A neutral Ge vacancy in Ta3Ge (space group Pnma) (Ge-rich) was studied in ML-DFT-r2SCAN, where its formation energy equals 3.6 eV.
A neutral Nb vacancy in Ba3Ga3NbGe2O14 (space group P321) (Nb-rich) was studied in ML-DFT-r2SCAN, where its formation energy equals 15.4 eV.
Within ML-r2SCAN+rVV10, a V_Au× center in cubic AuSrAs (space group P213, no. 198) (Au-rich chemical potentials) is found to have a formation energy of 0.9 eV.
Within ML-DFT-r2SCAN, a neutral C vacancy in Ti2GaC (space group R3m) (C-rich) is found to have a formation energy of 3.4 eV.
Within ML-DFT-r2SCAN, a V_O× center in trigonal LaIn5As6O18 (space group P-3, no. 147) (O-rich chemical potentials) is found to have a formation energy of 3.5 eV.
Within ML-DFT-r2SCAN, a Vac_V× center in hexagonal Mo2V3B12 (space group P6/mmm, no. 191) (V-rich chemical potentials) is found to have a formation energy of 1.9 eV.
Within ML-DFT-r2SCAN, a V_Fe× center in hexagonal Fe6YSi6 (space group P6/mmm, no. 191) (Fe-rich chemical potentials) is found to have a formation energy of 1.7 eV.
Within ML-DFT-r2SCAN, a Vac_N× center in orthorhombic V2MnN3 (space group Amm2, no. 38) (N-rich chemical potentials) is found to have a formation energy of 1.3 eV.
Within ML-DFT-r2SCAN, a V_O× center in tetragonal Sc2La2Si2O (space group I4/mmm, no. 139) (O-rich chemical potentials) is found to have a formation energy of 6.6 eV.
A V_Se× center in monoclinic Sc2S2Se (space group C2/c, no. 15) (Se-rich chemical potentials) was studied in ML-r2SCAN+rVV10, where its formation energy equals 4.3 eV.
Within ML-r2SCAN+rVV10, a V_Ag× center in orthorhombic Ag2Tl2GeTe4 (space group Ibam, no. 72) (Ag-rich chemical potentials) is found to have a formation energy of 0.4 eV.
A V_Ge× center in cubic Ga4GeS4 (space group Pa-3, no. 205) (Ge-rich chemical potentials) was studied in ML-DFT-r2SCAN, where its formation energy equals 3.5 eV.
Within ML-DFT-r2SCAN, a V_N× center in monoclinic MgSrN2 (space group C2/m, no. 12) (N-rich chemical potentials) is found to have a formation energy of 1.4 eV.
Within ML-DFT-r2SCAN, a V_Bi× center in hexagonal BiCrLa3O6S3 (space group P63/m, no. 176) (Bi-rich chemical potentials) is found to have a formation energy of 4.4 eV.
A V_Te× center in cubic Ge3Te4 (space group Fd-3m, no. 227) (Te-rich chemical potentials) was studied in ML-DFT-r2SCAN, where its formation energy equals 0.8 eV.
Within ML-DFT-r2SCAN, a V_Si× center in trigonal Al2MgSi2 (space group P-3m1, no. 164) (Si-rich chemical potentials) is found to have a formation energy of 1.5 eV.
A V_Fe× center in rhombohedral CoFeSi2 (space group R3, no. 146) (Fe-rich chemical potentials) was studied in ML-DFT-r2SCAN, where its formation energy equals 1.4 eV.
A neutral Br vacancy in Cu2Ag4As9BrCl2 (space group Cmc21) (Br-rich) was studied in ML-DFT-r2SCAN, where its formation energy equals 2.0 eV.
A neutral Ca vacancy in CaSiAs2 (space group I-42d) (Ca-rich) was studied in ML-DFT-r2SCAN, where its formation energy equals 3.6 eV.
Within ML-DFT-r2SCAN, a V_Sr× center in weberite Sr2Sb2O7 (Sr-rich chemical potentials) is found to have a formation energy of 10.6 eV.
Within ML-DFT-r2SCAN, a neutral P vacancy in GdMgPO (space group R-3m) (P-rich) is found to have a formation energy of 4.0 eV.
A Vac_Na× center in orthorhombic Ga5V3Na2 (space group Cmc21, no. 36) (Na-rich chemical potentials) was studied in ML-DFT-r2SCAN, where its formation energy equals 0.8 eV.
A V_Cs× center in monoclinic TiCs3Ba2S6 (space group C2/c, no. 15) (Cs-rich chemical potentials) was studied in ML-DFT-r2SCAN, where its formation energy equals 3.5 eV.
A V_Se× center in tetragonal Bi2Ba4Se (space group I-42d, no. 122) (Se-rich chemical potentials) was studied in ML-r2SCANh, where its formation energy equals 4.9 eV.
Within ML-r2SCAN+rVV10, a V_Li× center in cubic BiLi3Se3 (space group P213, no. 198) (Li-rich chemical potentials) is found to have a formation energy of 3.0 eV.
A V_N× center in tetragonal In4ScLa9Sb3N8 (space group P4/mmm, no. 123) (N-rich chemical potentials) was studied in ML-DFT-r2SCAN, where its formation energy equals 1.9 eV.
A V_Ni× center in trigonal Ni3Fe2Si (space group P-3m1, no. 164) (Ni-rich chemical potentials) was studied in ML-DFT-r2SCAN, where its formation energy equals 1.0 eV.
Within ML-DFT-r2SCAN, a V_Ag× center in rhombohedral AlAgO2 (space group R-3m, no. 166) (Ag-rich chemical potentials) is found to have a formation energy of 1.5 eV.
A V_O× center in cubic Hg2I2O7 (space group Fd-3m, no. 227) (O-rich chemical potentials) was studied in ML-DFT-r2SCAN, where its formation energy equals 0.8 eV.
Within ML-r2SCAN+rVV10, a V_S× center in trigonal CdCa2S3 (space group P-3m1, no. 164) (S-rich chemical potentials) is found to have a formation energy of 3.9 eV.
A neutral Pt vacancy in Ni2NdRuPt6 (space group P21/c) (Pt-rich) was studied in ML-DFT-r2SCAN, where its formation energy equals 1.2 eV.
A V_N× center in triclinic Ca21B6N20 (space group P1, no. 1) (N-rich chemical potentials) was studied in ML-DFT-r2SCAN, where its formation energy equals 1.1 eV.